Machine-learning estimates, not calculations

{"compound": "I4/mcm Cr5B3(001) on Fm-3m BaO(100)", "method": "ML-predicted r2SCAN+rVV10", "remark": "this method failed a lab check: work of separation", "work of separation [J m-2]": 1.5}
{"compound": "monoclinic Co₂Al₉(001)/D022 NbGa₃(001)", "method": "ML-predicted r2SCAN+rVV10", "work of separation [J m-2]": 3.6}
{"compound": "CsCl-type SmRh(100)/cubic HfC(100)", "method": "ML-predicted r2SCAN+rVV10", "work of separation [J m-2]": 3.2}
{"compound": "cubic YMg(110)/delafossite PtCoO₂(0001)", "method": "ML-predicted r2SCAN+rVV10", "work of separation [J m-2]": 5.5}
{"compound": "GeO₂(0001) (quartz type) with a CuZn(110) overlayer", "method": "ML-predicted r2SCAN+rVV10", "remark": "this method failed a lab check: a work of adhesion's change between two substrates", "work of separation [J m-2]": 0.4}
{"compound": "trigonal HfTe₂(0001)/tetragonal SrWO₄(112)", "method": "ML-predicted r2SCAN+rVV10", "remark": "this method failed a lab check: work of separation", "work of separation [J m-2]": 0.3}
{"compound": "C2/c LaNbO4(010) on Cmcm Ta3N5(110)", "method": "ML-predicted r2SCAN+rVV10", "work of separation [J m-2]": 1.4}
{"compound": "cubic TmAu(110)/cubic Sc₃InN(110)", "method": "ML-predicted r2SCAN+rVV10", "work of separation [J m-2]": 2.2}
{"compound": "TaN(001) (rock salt type) with a Cd(0001) overlayer", "method": "ML-predicted r2SCAN+rVV10", "remark": "this method has passed no lab check, and failed one on pairs that react", "work of separation [J m-2]": 1.2}
{"compound": "P213 CoSi(100) on Pm-3m TiRe(110)", "method": "ML-predicted r2SCAN+rVV10", "work of separation [J m-2]": 4.8}
{"compound": "monoclinic NbAs₂(201̄)/orthorhombic Bi₂TeO₆(110)", "method": "ML-predicted r2SCAN+rVV10", "remark": "this method failed a lab check: work of separation", "work of separation [J m-2]": 1.4}
{"compound": "δ-MoN-structured MoN(0001) with a Rh(111) overlayer", "method": "ML-predicted r2SCAN+rVV10", "remark": "this method has passed no lab check, and failed one on pairs that react", "work of separation [J m-2]": 3.5}
{"compound": "cubic Ir(110)/trigonal TiSe₂(0001)", "method": "ML-predicted r2SCAN+rVV10", "work of separation [J m-2]": 1.8}
{"compound": "orthorhombic Pd₃Te₂(110)/orthorhombic Ru₂Si(001)", "method": "ML-predicted r2SCAN+rVV10", "work of separation [J m-2]": 2.7}
{"compound": "tetragonal SnO(001)/orthorhombic Ta₃I₇(001)", "method": "ML-predicted r2SCAN+rVV10", "work of separation [J m-2]": 0.2}
{"compound": "defect chalcopyrite ZnAl₂Te₄(100)/cubic CdSe(100)", "method": "ML-predicted r2SCAN+rVV10", "work of separation [J m-2]": 1.5}